LiAl3Si6 (Pmma), (001) surface; ML-r2SCAN; vacuum work function: 3.69 eV